A fitted model's guesses for possibly hypothetical materials (not first-principles results):

When amorphous Y81Hf10Ta9 oxide is calculated with ML-r2SCAN+rVV10 (remark: a learned potential made the glass), the modulus of elasticity is 117 GPa. We ran ML-r2SCAN+rVV10 with HSE06 band edges on the V(110)/SiO₂(110) (rutile type) interface and found that its n-type Schottky barrier is 3.48 eV. When Ag₅RuI₁₂ in Pnma, orthorhombic is calculated with ML-r2SCAN+rVV10, the formation energy per atom is -0.18 eV per atom. When Sr₂Al₁₁GaAg₇ in P4̄m2, tetragonal is calculated with ML-DFT (r2SCAN), the formation energy per atom is -0.18 eV per atom. When Ti₇PdC₈ in I4mm, tetragonal is calculated with ML-PBEsol+SOC, the room-temperature resistivity is 24.2 micro-ohm cm. When Pd₂SnBi in Pnma, orthorhombic is calculated with ML-DFT (r2SCAN), the predicted band gap is 0.00 eV. When La6GeAs3Se4 in Cc is calculated with ML-r2SCAN+rVV10, the shear modulus is 35.0 GPa. We ran ML-HSE06+SOC on the Ga₀.₈₇₅Al₀.₁₂₅As/Ga₀.₀₆₂₅Al₀.₉₃₇₅P interface on GaAs(001) (remark: this method failed a lab check) and found that its conduction band lineup (Al₀.₉₃₇₅Ga₀.₀₆₂₅P measured from Al₀.₁₂₅Ga₀.₈₇₅As) is -0.38 eV. We ran ML-r2SCAN+rVV10 on C₁₈H₁₆Br₂N₄ in P2₁/c, monoclinic and found that its me* is 5.2 mₑ. When Hg0.625Cd0.375Se/In0.8125Al0.1875P on Zn0.1875Cd0.8125Se(001) is calculated with ML-HSE06+SOC (remark: this method failed a lab check), the conduction band lineup (In₀.₈₁₂₅Al₀.₁₈₇₅P measured from Hg₀.₆₂₅Cd₀.₃₇₅Se) is 1.11 eV. We ran ML-DFT (r2SCAN) on the point defect V_O× in Mn₃HgRu₄O₁₂ in C2/m, monoclinic (O-rich) and found that its formation energy is 3.17 eV. We ran ML-r2SCAN+U on the (110) surface of Ca4FeSbO8 in Cmmm (from the bulk band edges) and found that its valence band maximum below the vacuum level is 4.16 eV. When melt-quenched amorphous Sn₆₉Sb₂₀Ge₁₁ is calculated with ML-r2SCAN+rVV10 (remark: a learned potential made the glass), the density (d) is 6.08 g/cm^3. We ran ML-r2SCAN+rVV10 on a CoPdSb₆(401̄) slab in C2/m, monoclinic and found that its workfunction is 4.66 eV. When the Mg₀.₁₈₇₅Cd₀.₀₆₂₅Zn₀.₇₅O/In₀.₁₈₇₅Al₀.₃₇₅Ga₀.₄₃₇₅N interface on GaN(0001) is calculated with ML-HSE06+SOC (remark: this method failed a lab check), the valence band lineup (Mg₀.₁₈₇₅Cd₀.₀₆₂₅Zn₀.₇₅O measured from In₀.₁₈₇₅Al₀.₃₇₅Ga₀.₄₃₇₅N) is 0.03 eV. When TiSbS₄ in C2/m, monoclinic is calculated with ML-r2SCAN+rVV10, the shear modulus is 23.6 GPa. We ran ML-r2SCAN with HSE06's shift on amorphous B62Y24Si14 oxide (remark: a learned potential made the glass; this method failed a lab check) and found that its predicted Tauc gap is 6.77 eV. We ran ML-r2SCAN+rVV10 on glassy Ta₂O₅-TeO₂-WO₃-TiO₂ (molar ratio 46:24.8:21.9:7.3) (remark: a learned potential made the glass) and found that its density (d) is 6.71 g/cm^3. When SrMg12 in I4/mmm is calculated with ML-DFT (r2SCAN), the Drude plasma energy ħΩ_p is 4.66 eV. When the point defect Gd_Sn in Ca₆SnO₈ in Fm3̄m, cubic is calculated with an ML model of the study of a defect (r2SCAN, against HSE06's band edges, with one trapped carrier's self-interaction removed) (remark: further charges may be stable), the formation energy of the defect with the Fermi level at mid-gap, under growth conditions that favour it is 0.71 eV. We ran ML-r2SCAN+rVV10 on the point defect V_Cd× in Cd₂Sb₂AsI in C2/c, monoclinic (Cd-rich) and found that its formation energy is 1.57 eV. When Cs₄MnBr₆ in R3̄c, rhombohedral is calculated with ML-r2SCAN+U, the predicted band gap is 4.12 eV. We ran ML-DFT (r2SCAN) on a HfTa₂Sn(201) slab in P4₂/mmc, tetragonal and found that its workfunction is 3.93 eV. When the point defect V_S in BaMn₆Zn₂S₉ in P1, triclinic (in the growth that favours it most) is calculated with ML-r2SCAN+rVV10 with HSE06 band edges (remark: further charges may be stable), the ΔHf (EF = E_VBM + Eg/2) is 2.00 eV.